Machine-learning estimates, not calculations

Pm-3m FeCo(110) on I41/amd NbBO4(100); estimated r2SCAN+rVV10 (remark: this method failed a lab check: work of separation); work of separation: 1.6 J m-2
LaTe(100)/VN(100); estimated r2SCAN+rVV10; work of separation: 1.3 J m-2
K(100)/hexagonal NbN(10-12); estimated r2SCAN+rVV10; work of separation: 1.3 J m-2
LaCu2(10-11)/hexagonal NbN(10-10); estimated r2SCAN+rVV10; work of separation: 2.4 J m-2
Fm-3m LiH(100) on Pm-3m TlCl(110); estimated r2SCAN+rVV10; work of separation: 0.3 J m-2
Mg(10-10)/tetragonal HfO2(101); estimated r2SCAN+rVV10 (remark: this method failed a lab check: work of separation); work of separation: 1 J m-2
InBi(102)/AgAlTe2(110); estimated r2SCAN+rVV10 (remark: this method failed a lab check: work of separation); work of separation: 0.4 J m-2
AlAs(110)/La2Si2O7(011); estimated r2SCAN+rVV10; work of separation: 1 J m-2